Crystal; Symmetry; Theory; Ionization energy [eV]
Ni₂Si₃O₈ (102); P2₁/c; ML-r²SCAN+rVV10; 6.73